At the ML-HSE06+SOC level, the interface of In0.5Ga0.5As with Al0.6875Ga0.3125As, strained to In0.25Al0.75As (001) (remark: this method failed a lab check) shows a conduction-band edge of Al0.6875Ga0.3125As above that of In0.5Ga0.5As of 0.7 eV.